Machine-learning estimates, not calculations

crystal, symmetry, system, method, result
monoclinic HfO2, -, complex of one H atom in an interstitial position and Ti substituting for Hf at nearest-neighbour separation, estimated HSE06, binding energy (Fermi level at the host's own trapped hole's level) 0 eV
α-Al2O3, R-3c, C_Al-Se_O complex, surrogate HSE06, neutral complex dissociation energy 1.88 eV